# Values estimated by a neural network for materials that may not exist

According to ML-r2SCAN, C3Ta3W [C2] has an electrical resistivity at 300 K of 41.4 micro-ohm cm. According to ML-r2SCAN, B10Ni19Tb3 [C2/m] has an electrical resistivity at 300 K of 48 micro-ohm cm. At the ML-r2SCAN level, Ga4Hf12N9Y6 [P-1] shows an electrical resistivity at 300 K of 59 micro-ohm cm. At the ML-r2SCAN level, GeTh [Pnma] shows an electrical resistivity at 300 K of 71 micro-ohm cm. At the ML-PBEsol+SOC level, CNi2Si2Th [I4/mmm] shows an electrical resistivity at 300 K of 28.2 micro-ohm cm. According to ML-r2SCAN, Gd2Ge2Mg [P4/mbm] has an electrical resistivity at 300 K of 48 micro-ohm cm. At the ML-r2SCAN level, Ti7Al [Im-3m] shows an electrical resistivity at 300 K of 102 micro-ohm cm. At the ML-r2SCAN level, BiSb3Ta3 [R-3m] shows an electrical resistivity at 300 K of 83 micro-ohm cm. At the ML-PBEsol level, Hf5VZn3 [P-3m1] shows an electrical resistivity at 300 K of 115 micro-ohm cm. According to ML-r2SCAN, Fe2Ga3Mn [R3m] has an electrical resistivity at 300 K of 45.4 micro-ohm cm. According to ML-PBEsol, In5Ni2 [P422] has an electrical resistivity at 300 K of 15.7 micro-ohm cm. At the ML-r2SCAN level, Ge4In6La11 [R-3m] shows an electrical resistivity at 300 K of 278 micro-ohm cm. At the ML-PBEsol level, AuN4Zr6 [Cmcm] shows an electrical resistivity at 300 K of 59 micro-ohm cm. At the ML-r2SCAN level, BaPtIn2 [Cmcm] shows an electrical resistivity at 300 K of 30.0 micro-ohm cm. According to ML-PBEsol+SOC, NiBBi [P21/m] has an electrical resistivity at 300 K of 22.0 micro-ohm cm. At the ML-PBEsol level, Ni3Pt [Pm-3m] shows an electrical resistivity at 300 K of 3.45 micro-ohm cm. At the ML-PBEsol level, Pt5Ag3 [C2/m] shows an electrical resistivity at 300 K of 14.5 micro-ohm cm. At the ML-r2SCAN level, Bi3NiPZr6 [P-1] shows an electrical resistivity at 300 K of 96 micro-ohm cm. At the ML-r2SCAN level, Cu2Ge2Y [I4/mmm] shows an electrical resistivity at 300 K of 12.8 micro-ohm cm. According to ML-r2SCAN, Lu3BiS2 [Immm] has an electrical resistivity at 300 K of 39.0 micro-ohm cm. At the ML-r2SCAN level, Mn8NbZr3 [Cm] shows an electrical resistivity at 300 K of 106 micro-ohm cm. At the ML-r2SCAN level, B6HfN2 [Cmmm] shows an electrical resistivity at 300 K of 16.2 micro-ohm cm. At the ML-r2SCAN level, Si5Ta3 [Fdd2] shows an electrical resistivity at 300 K of 49 micro-ohm cm. At the ML-r2SCAN level, IrLu [Pm-3m] shows an electrical resistivity at 300 K of 4.61 micro-ohm cm.